Surrogate-model predictions

{"compound": "Co2MnAl(111) grown on Rb2PtCl6(111)", "method": "ML-r2SCAN+rVV10", "remark": "this method failed a lab check: work of separation", "work of separation W_sep [J m-2]": 1.36}
{"compound": "CuTe(001) grown on NaBr(110)", "method": "ML-r2SCAN+rVV10", "remark": "this method failed a lab check: work of separation", "work of separation W_sep [J m-2]": 0.16}
{"compound": "PtAl(100) grown on SrY2O4(001)", "method": "ML-r2SCAN+rVV10", "remark": "this method failed a lab check: work of separation", "work of separation W_sep [J m-2]": 1.58}
{"compound": "NiGe(101) grown on YB2(11-20)", "method": "ML-r2SCAN+rVV10", "work of separation W_sep [J m-2]": 2.9}
{"compound": "P63/mcm Sc5Ge3(10-11) on Fm-3m Ir(100)", "method": "ML-r2SCAN+rVV10", "work of separation W_sep [J m-2]": 4.75}
{"compound": "NiMnSb(100) grown on Sm(0001)", "method": "ML-r2SCAN+rVV10", "work of separation W_sep [J m-2]": 2.83}
{"compound": "Pm-3m RbAu(110) on I-4 ZnGa2Te4(100)", "method": "ML-r2SCAN+rVV10", "work of separation W_sep [J m-2]": 0.45}
{"compound": "Ce(111) on LiAlO2(100)", "method": "ML-r2SCAN+rVV10", "remark": "this method failed a lab check: a work of adhesion's change between two substrates", "work of separation W_sep [J m-2]": 0.63}
{"compound": "PdSb2(111) grown on Hf2N2S(0001)", "method": "ML-r2SCAN+rVV10", "remark": "this method failed a lab check: work of separation", "work of separation W_sep [J m-2]": 1.27}
{"compound": "Ni(001) on Si-ended Mo5Si3(110)", "method": "ML-r2SCAN+rVV10", "remark": "this method has passed no lab check, and failed one on pairs that react", "work of separation W_sep [J m-2]": 4.57}
{"compound": "Ag3Sn(001) grown on AuSn4(001)", "method": "ML-r2SCAN+rVV10", "work of separation W_sep [J m-2]": 1.09}
{"compound": "Mg(10-10) grown on ZnSe(111)B", "method": "ML-r2SCAN+rVV10", "remark": "this method failed a lab check: work of separation", "work of separation W_sep [J m-2]": 1.06}
{"compound": "P63/mmc MnAs(10-10) on C2/c Cu6Sn5(001)", "method": "ML-r2SCAN+rVV10", "work of separation W_sep [J m-2]": 1.71}
{"compound": "CaCd2Sb2(0001) grown on TlErS2(0001)", "method": "ML-r2SCAN+rVV10", "work of separation W_sep [J m-2]": 0.31}
{"compound": "Cr5B3(001) grown on Ga2AsP(001) [zincblende (100)]", "method": "ML-r2SCAN+rVV10", "remark": "this method failed a lab check: work of separation", "work of separation W_sep [J m-2]": 4.12}
{"compound": "Rb2S(110) grown on AgAlTe2(110)", "method": "ML-r2SCAN+rVV10", "work of separation W_sep [J m-2]": 0.57}
{"compound": "Nb(110) on ε-TaN-structured TaN(11−20)", "method": "ML-r2SCAN+rVV10", "remark": "this method has passed no lab check, and failed one on pairs that react", "work of separation W_sep [J m-2]": 3.88}
{"compound": "Au(111) on LaScO3(010)", "method": "ML-r2SCAN+rVV10", "remark": "this method failed a lab check: a work of adhesion's change between two substrates", "work of separation W_sep [J m-2]": 1.14}
{"compound": "R-3m KLaTe2(01-12) on I4/mmm Sr4P2O(101)", "method": "ML-r2SCAN+rVV10", "work of separation W_sep [J m-2]": 0.65}
{"compound": "ZrIr3(100) grown on ZrS(001)", "method": "ML-r2SCAN+rVV10", "work of separation W_sep [J m-2]": 2.76}
{"compound": "BiCuS2(001) grown on Ba3In2O6(001)", "method": "ML-r2SCAN+rVV10", "work of separation W_sep [J m-2]": 0.53}
{"compound": "Ag(111) on B2O3(01−11)", "method": "ML-r2SCAN+rVV10", "remark": "this method failed a lab check: a work of adhesion's change between two substrates", "work of separation W_sep [J m-2]": 0.34}
{"compound": "BaNiO3(10-10) grown on Cr2O3(0001)", "method": "ML-r2SCAN+rVV10", "work of separation W_sep [J m-2]": 1.21}
{"compound": "Fd-3m MgCu2(100) on Fm-3m TaN(100)", "method": "ML-r2SCAN+rVV10", "work of separation W_sep [J m-2]": 1.81}